Estimated by a model fitted to DFT

According to estimated r2SCAN+rVV10, Pmmn Cu3Al(001)/Pnma Cs2S(101) (remark: this method failed a lab check: work of separation) has a separation work of 0.6 J/m2.
At the estimated r2SCAN+rVV10 level, Si-terminated RuSi(111) covered by AgMg(110) (remark: this method has passed no lab check, and failed one on pairs that react) shows an ideal work of separation (W_sep) of 2.2 J/m2.
According to estimated r2SCAN+rVV10, Pm-3m NbIr3(110) on Pm-3m Ba3SnO(110) has a separation work of 2.1 J/m2.
According to estimated r2SCAN+rVV10, Pnma ZrPtGe(100)/P63/mmc Ru(10-10) has a separation work of 4.7 J/m2.
According to estimated r2SCAN+rVV10, F-43m ZnS(110)/Pm-3m RbCaF3(110) has a separation work of 0.7 J/m2.
At the estimated r2SCAN+rVV10 level, Pm-3m TiRu(110)/Cmcm ScGe(010) shows a separation work of 2.9 J/m2.
According to estimated r2SCAN+rVV10, I4/mmm TiGa3(101)/F-43m GaSb(110) (remark: this method failed a lab check: work of separation) has a separation work of 1.5 J/m2.
At the estimated r2SCAN+rVV10 level, I4/mmm SrGa4(101) on P-62m TaN(10-10) shows a separation work of 2.8 J/m2.
At the estimated r2SCAN+rVV10 level, Pm-3m LuMg(100)/Cc Ga2Se3(010) (remark: this method failed a lab check: work of separation) shows a separation work of 2.6 J/m2.
According to estimated r2SCAN+rVV10, P63/mmc Cd(0001)/F-43m GaN(110) (remark: this method failed a lab check: work of separation) has a separation work of 1.1 J/m2.
According to estimated r2SCAN+rVV10, P4/mmm PdHg(110)/R-3m RbLaO2(0001) (remark: this method failed a lab check: work of separation) has a separation work of 0.4 J/m2.
According to estimated r2SCAN+rVV10, Pm-3m FeNi3(100)/Pnma TiSi(110) has a separation work of 4.4 J/m2.
At the estimated r2SCAN+rVV10 level, Pnma AlO2H(100)/Pm-3m CsBr(100) shows a separation work of 0.4 J/m2.
According to estimated r2SCAN+rVV10, Pnma Ru2Si(100) on P-6m2 WN(10-10) has a separation work of 2.8 J/m2.
According to estimated r2SCAN+rVV10, I4/mcm V5Si3(100)/P42/mnm Bi2MgO6(100) (remark: this method failed a lab check: work of separation) has a separation work of 5.7 J/m2.
According to estimated r2SCAN+rVV10, Fm-3m KCl(100)/Fm-3m Na2Te(111) has a separation work of 0.3 J/m2.
According to estimated r2SCAN+rVV10, Pm-3m VIr3(100)/Pm-3m FeNi3(100) has a separation work of 5.7 J/m2.
At the estimated r2SCAN+rVV10 level, R-3m PdCoO2(0001) on Fm-3m LaSb(100) shows a separation work of 3.2 J/m2.
According to estimated r2SCAN+rVV10, Pm-3m NdHg(110) on Immm CsO(010) (remark: this method failed a lab check: work of separation) has a separation work of 1 J/m2.
According to estimated r2SCAN+rVV10, I4/mcm Ta2Ni(101) on P-3m1 Ag2F(10-10) has a separation work of 3.3 J/m2.
At the estimated r2SCAN+rVV10 level, Cmcm CrB(021)/C2/m NbAs2(001) shows a separation work of 4.3 J/m2.
At the estimated r2SCAN+rVV10 level, Imm2 Cu2SnTe3(010)/Fm-3m TaN(100) shows a separation work of 1 J/m2.
According to estimated r2SCAN+rVV10, P4/mmm CoPt(001)/Cmcm YSi(111) has a separation work of 3.5 J/m2.
According to estimated r2SCAN+rVV10, P6/mmm MgB2(0001)/Fd-3m TiW(111) [bcc (111)] has a separation work of 6 J/m2.
At the estimated r2SCAN+rVV10 level, Fm-3m Mg2Si(110)/P21/m HfS3(001) shows a separation work of 0.8 J/m2.
At the estimated r2SCAN+rVV10 level, Fm-3m SrS(100)/C2/m Ga4GeO8(20-1) shows a separation work of 0.5 J/m2.
At the estimated r2SCAN+rVV10 level, Pm-3m CoAl(100)/C2/m CoGe(001) shows a separation work of 5.1 J/m2.
At the estimated r2SCAN+rVV10 level, P63/mmc NiAs(10-11)/Im-3m Cr(100) shows a separation work of 3.5 J/m2.
According to estimated r2SCAN+rVV10, P63/mmc Co(10-11)/R-3m Ca2AsI(10-14) (remark: this method failed a lab check: work of separation) has a separation work of 1.5 J/m2.
At the estimated r2SCAN+rVV10 level, P42/mnm MoO2(101)/R-3c InF3(11-20) (remark: this method failed a lab check: work of separation) shows a separation work of 1.8 J/m2.
At the estimated r2SCAN+rVV10 level, P63/mmc MoS2(0001)/I-42d CuInTe2(103) shows a separation work of 0.2 J/m2.
At the estimated r2SCAN+rVV10 level, R32 Ni3Se2(10-11) on Fm-3m CaS(100) (remark: this method failed a lab check: work of separation) shows a separation work of 0.8 J/m2.